Please note that all values here are machine-learned estimates of the indicated method's results, not actual calculations or measurements. Some random noise has been added.

For the nearest-neighbour pair of Ni at an interstitial site and the Sc_i defect in orthorhombic Si2N2O, the pair binding energy (energy of the isolated neutral defects minus that of the neutral pair) expected from ML-HSE06 is 1.57 eV.
In the ML-HSE06 description of zinc-blende GaSb containing H occupying one Sb site and an extra Zn atom between lattice sites as nearest neighbours, the defect binding energy (pair and separate parts all uncharged, positive means bound) is about 2.9 eV.
Next is an interstitial H atom at the buried interface of Ca5Ge3-covered SiGe(001) (remark: an idealized interface), where ML-r2SCAN puts the interface segregation energy (lowest-energy interface site minus semiconductor bulk site) at -1.3 eV.
We report the ML-r2SCAN segregation energy (best interface site versus semiconductor bulk, negative values favour pile-up) for the Sc interstitial at the buried interface of SrSi-covered Ge(001) (remark: an idealized interface) as -1.3 eV.
In the case of a single Sb atom replacing Si located at the Si(001)/amorphous CaO boundary (remark: an idealized interface; a learned potential made the glass), the dopant segregation energy from ML-r2SCAN is 0.00 eV.
Our ML-r2SCAN estimate of the interfacial segregation energy for the B_Si substitutional defect at the buried interface of PtGe-covered Si(111) (remark: an idealized interface) is about -0.5 eV.
The ML-HSE06 functional places the neutral binding energy (referenced to the two isolated neutral defects, positive if pairing is favoured) for Al substituting for Mg with one Na atom in place of a host Mg atom as its nearest neighbour in rock-salt MgO at 6.5 eV.
Next is a complex of one vanadium atom in an interstitial position and Nb occupying one Si site at nearest-neighbour separation in SiC (F-43m), where ML-HSE06 puts the neutral-pair binding energy at 1.8 eV.
In the case of interstitial O as a nearest neighbour of O occupying one C site in 4H-SiC, the defect-pair binding energy (all species neutral, positive for attraction) from ML-HSE06 is about 4.7 eV.
The ML-r2SCAN number for the energy of segregation (dopant at the optimal interface site minus dopant in the semiconductor) of an interface between TaGe2 and Si(001) containing a single Nb interstitial (remark: an idealized interface) is -2.94 eV.
For the relaxed work of adhesion of the Pb(111)-on-Al-ended 211 MAX-type Ti2AlC(0001) interface carrying S at 1/4 monolayer coverage (remark: not checked against measurements), ML-r2SCAN yields about 0.1 J/m².
If ML-HSE06 is used for silicon with Mn at an interstitial site sitting right next to Re occupying one Si site, the resulting neutral-pair binding energy is about 2.23 eV.
For the nearest-neighbour configuration of one Te atom in place of a host O atom and interstitial Pd in wurtzite ZnO, the pairing energy (isolated neutral defects minus neutral pair, positive if bound) expected from ML-HSE06 is 0.1 eV.
Within ML-r2SCAN, the solute segregation energy (energy with the dopant at its preferred interface site less that with it in the semiconductor) for an interstitial W atom at the boundary between Si(001) and a film of VGe2 (remark: an idealized interface) comes to -2.71 eV.
We consider an interstitial Ag atom and an extra Ru atom between lattice sites on neighbouring sites in silicon (remark: all defects neutral), for which the ML-HSE06 defect-pair binding energy is 0.29 eV.
With ML-r2SCAN+rVV10, the relaxed interfacial work of separation for the TiN(001)/La-ended La2SiO5(010) (X1 oxyorthosilicate structure) boundary decorated with F impurities at 4.0e14 cm⁻² (remark: this method failed a lab check: a work of adhesion's change between two substrates) is 1.7 J/m2.
The ML-HSE06 result for the defect binding energy (pair and separate parts all uncharged, positive means bound) of Ge containing Li at an interstitial site and one W atom in place of a host Ge atom as nearest neighbours is 1.42 eV.
